* monoclinic TaSb2 (20-1) on top of triclinic HfZrO4 (001) [baddeleyite (001)]: ML-r2SCAN+rVV10 with HSE06 band edges (remark: this method failed a lab check) electron barrier height 1.6 eV
* α-tantalum oxyphosphate, (001) surface plane, from the bulk band edges: ML-HSE ionization potential (IP) 10.3 eV
* Sc4IrBi2 (I4/mcm), (112) surface: ML-r²SCAN WF 3.4 eV
* Li2Fe2Ru2O9 (Pbcn), temperature: 300: ML-r²SCAN Tr(κ_L)/3 of the isotopically pure material at 300 K (BTE, r2SCAN functional) 5 W/(m K)
* MgAl2SiAs4 (Pmn21), As-site vacancy: ML-DD-RSH-CAM (remark: further charges may be stable) (+1/0) CTL above the VBM 1.2 eV
* ordered Mg0.125Zn0.875O (P3m1): ML-r²SCAN total (electronic + ionic) dielectric constant 8
* Pd3B/AlP (001) interface: ML-r²SCAN interfacial energy per unit area (γ_int) 0.5 J m-2
* AsO2F (C2/c): ML-r2SCAN+rVV10 formation energy -1.5 eV atom⁻¹